Machine-learning estimates, not calculations

compound	method	remark	work of separation [J/m²]
Al (100) [Fm3̄m]/BaMgF₄ (010) [Cmc2₁] interface	estimated r2SCAN+rVV10	this method failed a lab check: work of separation	0.3
TaSe₃ (001) [P2₁/m]/MgCu₂ (110) [Fd3̄m] interface	estimated r2SCAN+rVV10	-	1.6
HfGe₂ (010) [Cmcm]/SrTiO₃ (100) [Pm3̄m] interface	estimated r2SCAN+rVV10	this method failed a lab check: work of separation	2.4
KErTe₂ (0001) [R3̄m]/ThSe₂ (001) [Pnma] interface	estimated r2SCAN+rVV10	-	0.6
Ta (110) [Im3̄m]/WC (101̄1) [P6̄m2] interface	estimated r2SCAN+rVV10	-	5.5
TaGe₂ (101̄1) [P6₂22]/NbIr (101) [P4/mmm] interface	estimated r2SCAN+rVV10	-	3.6
P4/nmm CaHI(001) on P4/nmm AcOCl(001)	estimated r2SCAN+rVV10	-	0.2
HfB₁₂ (100) [Fm3̄m]/Ir₃Si (001) [I4/mcm] interface	estimated r2SCAN+rVV10	-	5.5
Si₃Ge (112) [P4̄m2] [diamond structure (110)]/CaSnO₃ (001) [Pnma] interface	estimated r2SCAN+rVV10	-	2.7
Ni (001) coating on PtCoO₂ (112̄0)	estimated r2SCAN+rVV10	this method has passed no lab check, and failed one on pairs that react	3.2
Ir (100) [Fm3̄m]/Ir₃Ge₇ (100) [Im3̄m] interface	estimated r2SCAN+rVV10	-	4.2
HfSi (110) [Pnma]/Gd₂BiO₂ (001) [I4/mmm] interface	estimated r2SCAN+rVV10	-	2.2
I4/mcm W2B(101) on R-3m TlErS2(0001)	estimated r2SCAN+rVV10	this method failed a lab check: work of separation	0.9
Pt₃Si (110) [C2/m]/RbF (100) [Fm3̄m] interface	estimated r2SCAN+rVV10	this method failed a lab check: work of separation	0.5
Sc₅Si₃ (101̄0) [P6₃/mcm]/Ba₂NF (101̄4) [R3̄m] interface	estimated r2SCAN+rVV10	this method failed a lab check: work of separation	1.5
Sc (0001) coating on ThO₂ (111)	estimated r2SCAN+rVV10	this method failed a lab check: a work of adhesion's change between two substrates	1.5